Surrogate-model predictions

Compound & Space group & System & Functional & Result \\
\hline
monoclinic HfO2 & P21/c & B on Hf's site next to Fe on Hf's site & surrogate HSE06 & pair binding energy (neutral defects, positive means attraction) 0.7 eV \\
beta-Ga2O3 & C2/m & Ba on Ga's site next to interstitial Li & ML-estimated HSE06 & pair binding energy (neutral defects, positive means attraction) 3.65 eV \\
3C-SiC & F-43m & Ti on C's site next to interstitial Cl & estimated HSE06 & pair binding energy (EF at the VBM, positive means attraction) 0.44 eV \\
wurtzite AlN & - & Ba_Al–Br_N & ML-estimated HSE06 & pair binding energy (Ba_Al[1-] + Br_N[0] -> (Ba_Al–Br_N)[1-], positive means attraction) 0.73 eV \\
ZB GaAs & - & Ni_Ga–Te_As & ML-estimated HSE06 & pair binding energy (neutral defects, positive means attraction) 1.64 eV \\
zincblende SiGe & F4̄3m & B_Si–Sn_Si, long-range-ordered alloy & surrogate HSE06 & pair binding energy (neutral defects, positive means attraction) 0.09 eV \\
InGaZnO₄ & P2/m & Mn_Zn–Ti_In, long-range-ordered alloy & surrogate HSE06 & pair binding energy (Mn_Zn[1+] + Ti_In[1+] -> (Mn_Zn–Ti_In)[2+], positive means attraction) -0.2 eV \\
wurtzite GaN & - & Nb_Ga–O_N & ML-predicted HSE06 & pair binding energy (Nb_Ga[2+] + O_N[1+] -> (Nb_Ga–O_N)[3+], positive means attraction) -1.28 eV \\
beta-Si₃N₄ & - & Be_Si–Fe_Si & ML-predicted HSE06 & pair binding energy (EF at the CBM, positive means attraction) -1.91 eV \\
diamond-cubic Ge & Fd-3m & Cr on Ge's site next to Sb on Ge's site & ML-predicted HSE06 & pair binding energy (Cr_Ge[0] + Sb_Ge[1+] -> (Cr_Ge–Sb_Ge)[1+], positive means attraction) 0.2 eV \\
corundum (Al₂O₃) & - & Sc_Al–Oᵢ & ML-estimated HSE06 & pair binding energy (Sc_Al[0] + Oᵢ[2-] -> (Sc_Al–Oᵢ)[2-], positive means attraction) 0.93 eV \\
diamond cubic Si & - & Te_Si–W_Si & estimated HSE06 & pair binding energy (Te_Si[1+] + W_Si[1+] -> (Te_Si–W_Si)[2+], positive means attraction) 1.02 eV \\
zircon-type HfSiO₄ & - & Ta_Hf–Cuᵢ & estimated HSE06 & pair binding energy (EF at the VBM, positive means attraction) -1.06 eV \\
baddeleyite (ZrO₂) & - & Mn_Zr–Sc_Zr & ML-HSE06 & pair binding energy (Mn_Zr[2-] + Sc_Zr[1-] -> (Mn_Zr–Sc_Zr)[3-], positive means attraction) -0.33 eV \\
rutile GeO2 & P42/mnm & Be on Ge's site next to S on O's site & surrogate HSE06 & pair binding energy (Be_Ge[1+] + S_O[4+] -> (Be_Ge–S_O)[5+], positive means attraction) 4.87 eV \\
α-quartz SiO₂ & - & Ge_Si–Cuᵢ & ML-HSE06 & pair binding energy (Ge_Si[0] + Cuᵢ[1-] -> (Ge_Si–Cuᵢ)[1-], positive means attraction) 1.75 eV \\
HfZrO₄ & Pc & Ca_Zr–La_Hf, long-range-ordered alloy & ML-HSE06 & pair binding energy (neutral defects, positive means attraction) 0.64 eV \\
zincblende InP & - & Ge_In–S_P & estimated HSE06 & pair binding energy (Ge_In[1+] + S_P[1+] -> (Ge_In–S_P)[2+], positive means attraction) -0.57 eV \\
2H-WSe₂ & - & La_W–Liᵢ & surrogate HSE06 & pair binding energy (EF at the VBM, positive means attraction) 0.18 eV \\